Estimates for ideal, clean interfaces

estimated r2SCAN+rVV10 run on cubic PtSn2(110)/hexagonal Ti3AlC2(0001) interface finished: work of separation = 3.3 J/m²
estimated r2SCAN+rVV10 run on hexagonal Cr2AlC(0001)/tetragonal Zr3Te(101) interface finished: work of separation = 3.4 J/m²
estimated r2SCAN+rVV10 run on orthorhombic ScGe(010)/orthorhombic Ru5Si3(010) interface finished: work of separation = 3.58 J/m²
estimated r2SCAN+rVV10 run on cubic MgPd(110)/orthorhombic Na2PtO2(011) interface (remark: this method failed a lab check: work of separation) finished: work of separation = 0.74 J/m²
estimated r2SCAN+rVV10 run on Pbam Bi2Al4O9(001) on F-43m AlAs(110) finished: work of separation = 0.47 J/m²
estimated r2SCAN+rVV10 run on Ru(0001) on Ti2N(101) (anti-rutile structure) (remark: this method has passed no lab check, and failed one on pairs that react) finished: work of separation = 4.13 J/m²
estimated r2SCAN+rVV10 run on cubic Co2MnSi(110)/cubic Xe(100) interface (remark: this method failed a lab check: work of separation) finished: work of separation = 0.3 J/m²
estimated r2SCAN+rVV10 run on Fm-3m Rh(111) on Pm-3m SrHg(111) finished: work of separation = 2.56 J/m²
estimated r2SCAN+rVV10 run on Ce(111) deposited on O-terminated PdCoO2(0001) (remark: this method has passed no lab check, and failed one on pairs that react) finished: work of separation = 5.19 J/m²
estimated r2SCAN+rVV10 run on I4/mcm W2B(211) on Fm-3m Au(100) finished: work of separation = 3.31 J/m²
estimated r2SCAN+rVV10 run on cubic BaSnO3(100)/cubic NaBr(110) interface finished: work of separation = 0.88 J/m²
estimated r2SCAN+rVV10 run on W(110) (Im-3m)/monoclinic SrAl4O7(001) interface (remark: this method failed a lab check: work of separation) finished: work of separation = 2.34 J/m²
estimated r2SCAN+rVV10 run on cubic HoMg(110)/orthorhombic ZrO2(100) interface (remark: this method failed a lab check: work of separation) finished: work of separation = 2.01 J/m²
estimated r2SCAN+rVV10 run on Imma BaAg2(011) on Pnma K2SO4(100) (remark: this method failed a lab check: work of separation) finished: work of separation = 0.65 J/m²
estimated r2SCAN+rVV10 run on tetragonal Hf2Si(211)/rhombohedral RbNdS2(0001) interface (remark: this method failed a lab check: work of separation) finished: work of separation = 0.32 J/m²
estimated r2SCAN+rVV10 run on cubic Pd(100)/cubic LuRh2(100) interface finished: work of separation = 4.16 J/m²
estimated r2SCAN+rVV10 run on monoclinic Nb2O5(100)/tetragonal Sr4P2O(101) interface finished: work of separation = 1.49 J/m²
estimated r2SCAN+rVV10 run on rhombohedral GaF3(01-12)/cubic ScN(100) interface finished: work of separation = 0.9 J/m²
estimated r2SCAN+rVV10 run on cubic CoSi2(110)/cubic LaPt2(110) interface finished: work of separation = 3.19 J/m²
estimated r2SCAN+rVV10 run on Pm-3m LuPd(110) on R-3c AlF3(01-12) (remark: this method failed a lab check: work of separation) finished: work of separation = 0.88 J/m²
estimated r2SCAN+rVV10 run on R-3 MgTiO3(01-12) on Pnnm PtO2(010) finished: work of separation = 1.09 J/m²
estimated r2SCAN+rVV10 run on hexagonal NiAs(10-10)/hexagonal TiB2(0001) interface finished: work of separation = 3.89 J/m²
estimated r2SCAN+rVV10 run on Sn(100) on GaN(11−20) (wurtzite structure) (remark: this method failed its lab check) finished: work of separation = 1.08 J/m²
estimated r2SCAN+rVV10 run on orthorhombic RuB2(110)/tetragonal TiAlN2(001) [rock salt (100)] interface finished: work of separation = 2.58 J/m²
estimated r2SCAN+rVV10 run on P42/mnm GeO2(101) on R-3m Ca2AsI(0001) finished: work of separation = 0.31 J/m²
estimated r2SCAN+rVV10 run on TiAl(101) on Si2N2O(010) (sinoite structure) (remark: this method failed its lab check) finished: work of separation = 2.57 J/m²
estimated r2SCAN+rVV10 run on P63/mmc Cr2AlC(0001) on Pm-3m Ti3InN(100) finished: work of separation = 4.41 J/m²
estimated r2SCAN+rVV10 run on Im-3m V(100) on Fm-3m PbS(100) (remark: this method failed a lab check: work of separation) finished: work of separation = 3.35 J/m²
estimated r2SCAN+rVV10 run on cubic CuAu3(100)/cubic NdMg2(100) interface finished: work of separation = 2.78 J/m²
estimated r2SCAN+rVV10 run on Ama2 Sr2GeSe4(010) on Pnma Sr3GeO(100) finished: work of separation = 1.47 J/m²
estimated r2SCAN+rVV10 run on orthorhombic K2S3(100)/orthorhombic Ag2SeO4(011) interface finished: work of separation = 0.83 J/m²
estimated r2SCAN+rVV10 run on trigonal Ag2F(10-10)/cubic CoCr2O4(100) interface (remark: this method failed a lab check: work of separation) finished: work of separation = 1.95 J/m²